Machine-learning estimates, not calculations

cubic BN, F on N's site next to Mg on B's site by ML-HSE06 -> binding energy with pair and constituents neutral 5.91 eV
HfZrO4 (Pc), Ge on Zr's site next to In on Hf's site, an ordered alloy by ML-predicted HSE06 -> energy released by the reaction Ge_Zr(+1) + In_Hf(-1) → Ge_Zr–In_Hf(0) 0.37 eV
bixbyite Sc2O3, Al replacing a Sc atom paired with an extra, interstitial Cl atom by ML-HSE06 -> binding energy (positive if they attract) (Al_Sc(+1) + Cl_i(+1) → Al_Sc–Cl_i(+2)) 0.76 eV
zinc-blende InP, Sc replacing an In atom paired with substitutional Zn on the In sublattice by ML-HSE06 -> association energy for Sc_In(0) + Zn_In(-1) → Sc_In–Zn_In(-1) -0.01 eV
rock-salt MgO, Sr_Mg-Zn_Mg complex by ML-HSE06 -> binding energy with the Fermi level at the conduction band's bottom 0.2 eV
beta-Ga2O3, nearest-neighbour configuration of the Ti_Ga substitutional defect and Mo occupying one Ga site by estimated HSE06 -> binding energy for Mo_Ga(0) + Ti_Ga(+1) → Mo_Ga–Ti_Ga(+1) 0.06 eV
zinc-blende GaSb, H_i interstitial beside a fluorine atom occupying an antimony site by estimated HSE06 -> complex binding energy with E_F at the valence band's top 1 eV
θ-Al2O3 (C2/m), one H atom in an interstitial position and the Cd-on-Al substitution side by side by ML-HSE06 -> binding energy of the complex formed via Cd_Al(0) + H_i(+1) → Cd_Al–H_i(+1) 0.36 eV
wurtzite GaN, nearest-neighbour configuration of P on the Ga sublattice and the Sn_Ga substitutional defect by surrogate HSE06 -> binding energy (positive if they attract) (between neutral defects) 0.45 eV
monoclinic HfO2, Na_Hf-Nb_Hf complex by estimated HSE06 -> reaction energy gain for Na_Hf(-3) + Nb_Hf(0) → Na_Hf–Nb_Hf(-3) 0.22 eV
Si2N2O (Cmc21), S on the O site next to a C interstitial by ML-predicted HSE06 -> binding energy when E_F lies at mid-gap 0.72 eV
rutile GeO2, Si_Ge-Mn_i pair by ML-estimated HSE06 -> binding energy of the pair in charge state 0 0.17 eV
3C-SiC (F-43m), Cl on the C sublattice immediately neighbouring S substituting for Si by surrogate HSE06 -> reaction energy gain for Cl_C(+1) + S_Si(0) + e⁻ → Cl_C–S_Si(0) 2.05 eV
alpha-SnO, Lu-on-Sn substitution with a vacancy left by a missing O atom as its nearest neighbour by estimated HSE06 -> binding energy when E_F lies at the conduction band's bottom 0 eV
InGaZnO4 (P2/m), complex of Si occupying one In site and a single Al atom replacing Ga at nearest-neighbour separation, an ordered alloy by ML-predicted HSE06 -> binding energy with pair and constituents neutral 0.04 eV
rutile SnO2, F on O's site next to Na on Sn's site by estimated HSE06 -> binding energy (positive if they attract) (Fermi level at the valence band's top) 0.63 eV
alpha-quartz SiO2 (P3221), bromine on the oxygen site next to cadmium on the silicon site by surrogate HSE06 -> equilibrium binding energy at the valence band's top 1.87 eV
silicon, P on Si's site next to interstitial C by ML-estimated HSE06 -> neutral-state association energy 0.99 eV
zinc-blende GaP (F-43m), I on P's site next to interstitial vanadium (V, which isn't a vacancy) by ML-predicted DFT-HSE06 -> pair binding energy (($\mathrm{I_{P}}$–$\mathrm{vanadium_{i}}$)$^{2+}$ formed from $\mathrm{I_{P}}^{2+}$ + $\mathrm{vanadium_{i}}^{0}$, energy cost of separating the pair) 0.26 eV
wurtzite BeO, fluorine on the oxygen site paired with a K_i interstitial by surrogate HSE06 -> binding energy of the pair in charge state -2 3.26 eV
monoclinic ZrO2 (P21/c), complex of the Ti-on-Zr substitution and an interstitial Li atom at nearest-neighbour separation by ML-HSE06 -> binding energy (positive if they attract) (Ti_Zr(-1) + Li_i(+1) → Ti_Zr–Li_i(0)) 0.68 eV
zinc-blende GaAs, F_i-Li_i complex by estimated HSE06 -> binding energy of the complex formed via F_i(-1) + Li_i(+1) → F_i–Li_i(0) 0.55 eV
wurtzite AlN (P63mc), N interstitial and interstitial H side by side by ML-predicted HSE06 -> binding energy with the Fermi level at the conduction band's bottom -0.71 eV
diamond-cubic Ge (Fd-3m), substitutional In on the Ge site as a nearest neighbour of substitutional Pd on the Ge site by estimated HSE06 -> binding energy for all-neutral constituents 0.76 eV
cubic BAs, substitutional Si on the B site adjacent to one Na atom in an interstitial position by ML-predicted HSE06 -> complex binding energy for total charge +2 -0.43 eV
β-Si3N4, nearest-neighbor pair of a Nb atom occupying a Si site and an In_Si substitution by ML-HSE06 -> pair binding energy (In_Si(-1) + Nb_Si(0) → In_Si–Nb_Si(-1)) 0.11 eV
zincite (ZnO), interstitial Be atom next to the Na interstitial by ML-predicted HSE06 -> binding energy with the Fermi level at mid-gap -0.84 eV
anatase TiO2 (I41/amd), substitutional Ge on the Ti site with a single Mn atom replacing Ti as its nearest neighbour by estimated HSE06 -> defect-pair binding energy for Ge_Ti(0) + Mn_Ti(-1) → Ge_Ti–Mn_Ti(-1) 0.03 eV
diamond (carbon), defect pair of substitutional aluminum and the vanadium interstitial by surrogate HSE -> association energy (> 0 is attractive) for (Al_C-vanadium_i)^•• from Al_C^× + vanadium_i^•• 2.32 eV
zinc-blende SiGe (F-43m), Sb on Si's site next to interstitial F, an ordered alloy by ML-HSE06 -> binding energy for all-neutral constituents 1.5 eV
zinc-blende AlAs (F-43m), nearest-neighbor pair of phosphorus in place of one arsenic atom and arsenic on the aluminum site by ML-estimated HSE06 -> binding energy when E_F lies at the conduction band's bottom 0.5 eV
hafnon, HfSiO4, Fe substituting for Hf next to one As atom in place of a host Si atom by ML-estimated HSE06 -> pair binding energy for a Fermi level at mid-gap 0.48 eV